Surrogate-model predictions

ML-r2SCAN meta-GGA gives Cu migration by the vacancy mechanism in Al2O3 (R-3c) (corundum, on Al's site, paired with a vacancy of Al, charge -5) a migration barrier of 2.26 eV.

ML-HSE06 hybrid DFT gives Mg on Hf's site next to P on O's site in monoclinic HfO2 (P21/c) an E_bind (positive = bound) for Fermi energy at mid-gap of 1.23 eV.